These calculated values have been blurred a little, so none is exact.

What does approximate r2SCAN (VASP, relaxed) give for the shift of the electron barrier of B replacing Ge in atomic layer 1 at an amorphous Ti0.50(Si,Ge)0.50 contact to Si0.5Ge0.5 (wide sample 9, site 5, coordinated by 4 Ti and 2 Ge)? 0.13 eV.
The shift of the electron barrier that approximate r2SCAN (VASP, relaxed, k points: 4, spin orbit: False) assigns to Sb-doped a-Ti0.50Si0.50/Si contact sample 11 (dopant on Si site 4, layer 2, coordination: 3 Ti + 2 Si) is -0.13 eV.
Next is the Ga_Si defect coordinated to 2 Ge and 2 Si at site 2 in plane 2 of Si0.5Ge0.5/a-Ti0.50(Si,Ge)0.50 junction sample 3, where approximate HSE06 with spin–orbit coupling puts the shift of the electron barrier at about 0.21 eV.
With the approximate r2SCAN (VASP, relaxed) functional, the shift of the electron barrier for Al substituting for Si in plane 4 (site 1, 4 Si neighbors) at the a-Mo0.33Si0.67/Si interface, sample 3 works out to 0.43 eV.
The shift of the electron barrier for As for Si in plane 3 (site 4, with 4 Si as neighbours) at a contact of amorphous Ti0.50Si0.50 on Si, sample 14, according to approximate HSE06 with spin–orbit coupling, is -0.22 eV.
Approximate r2SCAN (VASP, relaxed, k points: 4) puts the shift of the electron barrier for the Ga_Si defect coordinated to 2 Ge and 2 Si at site 1 in plane 4 of Si0.5Ge0.5/a-Ti0.50(Si,Ge)0.50 junction sample 1 at about 0.7 eV.
The predicted shift of the electron barrier for Sb for Ge in the film (site 1, with 3 Ti, 1 Ge and 3 Si as neighbours) at a contact of amorphous Ti0.50(Si,Ge)0.50 on Si0.5Ge0.5, sample 21, using approximate r2SCAN (VASP, relaxed, spin orbit: False), is -0.1 eV.
According to approximate r2SCAN (VASP, unrelaxed, k points: 4, spin orbit: False), the shift of the electron barrier for Sb substituting for Si in plane 4 (site 3, 4 Si neighbors) at the a-Ni0.50Si0.50/Si interface, sample 4 equals -1.17 eV.
The table lists the approximate r2SCAN (VASP, unrelaxed) shift of the electron barrier for Ga substituting for Si in plane 3 (site 3, 4 Si neighbors) at the a-Ni0.50Si0.50/Si interface, sample 4 as 0.30 eV.
Result for substitutional As on Si site 4 (3 Ti, 1 Ge and 2 Si neighbors) in plane 1 of the amorphous Ti0.50(Si,Ge)0.50/Si0.5Ge0.5 interface (sample 21), approximate r2SCAN (VASP, relaxed) level, shift of the electron barrier: -0.04 eV.
The approximate r2SCAN (VASP, relaxed) value of the shift of the electron barrier for an atom of gallium inserted among 1 Ti, 2 Ge and 2 Si neighbours in a void of the amorphous Ti0.50(Si,Ge)0.50 contact film on Si0.5Ge0.5 (sample no. 12, site no. 1) is about -0.3 eV.
At the approximate HSE06 with spin–orbit coupling level, the shift of the electron barrier for the Al_Si defect at film site 7 of Si/a-Ti0.50Si0.50 interface sample 6 (coordination environment: 7 Ti, 3 Si) is 0.05 eV.
Note that the approximate r2SCAN (VASP, unrelaxed, k points: 4, spin orbit: False) shift of the electron barrier for the indium impurity occupying germanium site 3 in plane 4, surrounded by 2 Ge and 2 Si, at an amorphous Ti0.50(Si,Ge)0.50 contact on Si0.5Ge0.5 (sample 10) is about 0.45 eV.
The shift of the electron barrier that approximate r2SCAN (VASP, relaxed) assigns to Sb for Si in plane 4 (site 1, with 4 Si as neighbours) at a contact of amorphous Ti0.50Si0.50 on Si, sample 11 is about -0.37 eV.
In this work, the shift of the electron barrier for a substitutional aluminum impurity at the Si0.5Ge0.5/amorphous Ti0.33(Si,Ge)0.67 junction (sample 4, atomic plane 2, germanium site 4, adjacent to 1 titanium, 3 germanium and 1 silicon atoms) at the approximate r2SCAN (Ansatz, on VASP's structure) level is 0.4 eV.
As for a substitutional tin impurity at the Si0.5Ge0.5/amorphous Ti0.33(Si,Ge)0.67 junction (sample 4, atomic plane 2, germanium site 4, adjacent to 1 titanium, 3 germanium and 1 silicon atoms), the shift of the electron barrier with approximate HSE06 with spin–orbit coupling comes out at -0.01 eV.
